# Approximate values from a learned model for real and hypothetical materials

ML-r²SCAN gives Sb3O3(LaO3) [P-1] a predicted band gap of 3.02 eV.
ML-r²SCAN gives TiV2Ru3 [P4/mmm] a predicted band gap of 0.00 eV.